Predictions of a model fitted to DFT.

ML-r²SCAN+rVV10 run on amorphous N48Si31Al11K10 oxide (remark: a learned potential made the glass) finished: ΔE_form = -2.1 eV per atom